ML estimates for materials that may not exist (not calculations):

When Mg4(O2)F6 [C2/m] is calculated with ML-HSE, the estimated minimum direct band gap is 5.93 eV.
We ran ML-r²SCAN+rVV10 on Be3Zn2Cd2Si2Te11 [P-1] and found that its vib. free energy (1000 K) is -432 meV atom⁻¹.
When CaYBiO4 [P2/m] (temperature: 300 K) is calculated with ML-r²SCAN+rVV10, the median free path ℓ of the phonons that carry heat is 27.7 nm.
When Sr4Pd3 [I-43d] is calculated with ML-r²SCAN, the total density of states (TDOS) at E_F is 0.347 per eV per atom.
We ran ML-r²SCAN on Sc7Mn12AlZn3Pt [Pmmm] (remark: probably metallic, and in good metals electrons carry most of the heat) and found that its lower limit of lattice thermal conductivity is 0.94 W/m·K.
We ran ML-r²SCAN on Ta3ZrC [C2/m] and found that its resistivity × MFP along the best axis is 10.6 ×10⁻¹⁶ Ω m².
When SbH11C20S2F10 [P1] is calculated with ML-r²SCAN+rVV10, the DOS effective mass m*_DOS (holes) is 6.3 m₀.
When the AlSb0.0625As0.9375/Zn0.375Cd0.125Mg0.5S heterojunction, pseudomorphic on InP(001) is calculated with ML-HSE06 with spin–orbit coupling, the estimated energy gap of AlAs0.9375Sb0.0625 is 1.66 eV.